Estimated by a model fitted to DFT

Task: estimate the surrogate r²SCAN+rVV10 result for Cmcm CaSO4 (010) on a P-3m1 Ge2As2Te5 (0001) substrate.
Answer: work per unit area to separate the interface into two free surfaces 0.2 J m-2

Q: What does surrogate r²SCAN+rVV10 give for P63/mmc AuSn(0001) on Fm-3m HoTe(100)?
A: The work per unit area to separate the interface into two free surfaces is 1.6 J m-2.